Neither calculated nor measured, every value below is a machine-learned model's estimate of what the named method would find. Some random noise has been added.

Going by ML-HSE, the pairing energy (positive = bound) for neutral defects for In on Si's site next to interstitial O in zinc-blende SiGe (F-43m, an ordered alloy) should be 0.5 eV.
In this work, the relaxed adhesion energy (work per area to split the interface, minimized over which surface keeps the impurity) for a film of NiAl(110) on CoSi(001) with a sheet density of 1.1e15 boron atoms per cm² at the interface (remark: this method has passed no lab check, and failed one on pairs that react) at the ML-r2SCAN+rVV10 level is 2.8 J m⁻².
Estimated binding energy (neutral pair from neutral constituents, positive means attraction) for a Ga-for-Ge substitution adjacent to a Cd-for-Si substitution (Ga_Ge–Cd_Si) in zinc-blende SiGe (ordered alloy structure) (ML-HSE): 0.4 eV.
Method: ML-r²SCAN; property: segregation energy per dopant atom; structure: the boron-on-Si substitution at the interface of NbCrN on Si(100) (remark: an idealized interface); value: -1.0 eV.
The ML-HSE prediction for the neutral binding energy (referenced to the two isolated neutral defects, positive if pairing is favoured) of the nearest-neighbour pair of a single barium atom replacing Te and one oxygen atom adsorbed on the sheet in ML MoTe₂ is 2.90 eV.
We report the ML-r²SCAN work of separation for the Au(111)/NbC(110) interface with 1.1e15 atoms/cm² of chlorine (remark: not checked against measurements) as about 0.79 J m⁻².
In ML-HSE, the E_bind (positive if bound) for neutral defects associated with the complex formed by Ni in an interstitial position and Pd in an interstitial position in germanium (Ge) is 0.58 eV.
This section concerns Pt_Ge–Se_Ge in α-Ge, whose E_bind (neutral defects, positive = bound) in ML-HSE is about 2.1 eV.
In this work, the binding energy (positive if they attract) (between neutral defects) for the complex formed by an oxygen vacancy and a phosphorus substitutional on silicon in hafnon (HfSiO4) at the ML-HSE level is 1.79 eV.
For diamond cubic Si (Fd-3m) containing the Nb_i defect attached to a dopant-vacancy complex of composition Be3V, the ML-HSE incremental binding energy (separate cluster and interstitial minus the combined complex, all neutral) is about 2.39 eV.
Estimated complex binding energy (neutral defects, positive means attraction) for the tin-zirconium pair (Sn_{Ge}–Zr_{i}) in diamond-cubic Ge (#227) (ML-HSE): 0.41 eV.
In ML-r2SCAN+rVV10, the interfacial work of separation associated with the Ir(111)/OsO₂(110) junction incorporating 5.0 atoms/nm² of boron (remark: this method has passed no lab check, and failed one on pairs that react) is about 3.20 J m⁻².
The ML-r²SCAN prediction for the interfacial segregation energy (energy at the preferred interface site, taking the semiconductor interior as zero) of one titanium atom in an interstitial position at the plane of contact between ZrC (rock salt) and Si(110) (remark: an idealized interface) is -1.7 eV.
Q: What is the ML-r²SCAN solute segregation energy (energy with the dopant at its preferred interface site less that with it in the semiconductor) for a single zinc interstitial at the plane of contact between YSb and Si(100) (remark: an idealized interface)? A: -2.4 eV.
With the ML-r²SCAN functional, the interfacial work of separation (both surfaces relaxed, impurity retained by the one that binds it more strongly) for a layer of In(101) on a substrate of baddeleyite-structured ZrO₂(111) with oxygen at 5.4 atoms per nm² sandwiched between them (remark: not checked against measurements) works out to 1.1 J m⁻².
The ML-HSE value of the binding energy (positive if they attract) (between neutral defects) for the titanium–titanium complex (Ti_Zr–Ti_i) in monoclinic ordered Hf0.5Zr0.5O2 (Pc, ordered alloy) is 2.14 eV.
